Machine-learning estimates, not calculations

P-6m2 MoP(10-10) on Pm-3m Ca3BiN(110)
functional: surrogate r²SCAN+rVV10
remark: this method failed a lab check: work of separation
interfacial work of separation: 1.29 J/m^2

CaF2-type NiSi2(111) deposited on rhombohedral PtTe(0001)
functional: surrogate r²SCAN+rVV10
interfacial work of separation: 1.07 J/m^2

Fm-3m PbSe(100) on Pm-3m KMgF3(100)
functional: surrogate r²SCAN+rVV10
interfacial work of separation: 0.37 J/m^2

orthorhombic BaAg2(112) deposited on cubic HoTe(100)
functional: surrogate r²SCAN+rVV10
interfacial work of separation: 1.11 J/m^2